Machine-learning estimates for known or invented materials

When O_S in Mg6OS5 in C2/m, #12 (defect formation energy minimized over growth conditions) is calculated with ML-r2SCAN with HSE06 band edges (remark: further charges may be stable), the E_form (EF at midgap) is 1.1 eV.